amorphous Pd59Hf41 oxynitride with 50% N / ML-DFT-r2SCAN (remark: a learned potential made the glass) / static k value 22.6
Ba0.5Sr0.5Zr0.25Sn0.75O3/AgNbO3 on Y0.5Bi0.5Al0.25Sc0.75O3(001) / an ML model of a dielectric-dependent hybrid + spin-orbit coupling (remark: this method failed a lab check) / VBO (Ba0.5Sr0.5Zr0.25Sn0.75O3 − AgNbO3) -1.43 eV
C15H14F3N3O3 (P-1) / ML-r2SCAN+rVV10 / estimated band gap 2.95 eV
CaAu5/Si(001) Schottky contact / ML-DFT-r2SCAN / areal energy density of the interface 0.30 J/m²
Ta2MoN (P4/nmm), (103) surface / ML-DFT-r2SCAN / work function 4.11 eV
non-crystalline silicon aluminum oxynitride (Si0.54Al0.46O0.592N0.785) / ML-r2SCAN with HSE06's shift (remark: a learned potential made the glass; this method failed a lab check) / estimated optical band gap (Tauc) 4.92 eV
Zn2InO4 (P2/m, No. 10), (001) slab / ML-DFT-r2SCAN / r²SCAN adsorption energy of Cl 0.61 eV
SrHgO2 (R-3m, No. 166) / ML-DFT-r2SCAN / static dielectric constant κ 6.7
bilayer AgC2S2Ge6F6 / ML-r2SCAN+rVV10 (remark: this method failed a lab check) / separation energy per unit area 0.283 J/m²
non-crystalline Te0.63Pb0.37O1.63 / ML-r2SCAN+rVV10 (remark: a learned potential made the glass) / formation energy per atom (E_form) -1.17 eV/atom
Ca2Pd4Pt2Ge (I4/mmm, No. 139) / ML-DFT-r2SCAN / Drude plasma energy ħΩ_p 3.35 eV
BeAu/diamond(111) Schottky contact / ML-DFT-r2SCAN / areal energy density of the interface 2.97 J/m²
amorphous Al69La22Si9 oxide / ML-DFT-r2SCAN (remark: a learned potential made the glass) / estimated gap with tail states 4.20 eV
CoGa/c-BN(001) Schottky contact / ML-DFT-r2SCAN / areal energy density of the interface 4.13 J/m²
bilayer Hg3AsSe4Br / ML-r2SCAN+rVV10 (remark: this method failed a lab check) / separation energy per unit area 0.335 J/m²
SrAl2GeO6 (C2/c) / ML-DFT-HSE06 / estimated band gap 5.42 eV